Surrogate-model predictions

## wurtzite AlN (P63mc), P on Al's site next to Zn on Al's site
ML-hybrid DFT (HSE06) results
remark: shallow levels aren't counted
(-/3-) transition level above the valence band: 5.41 eV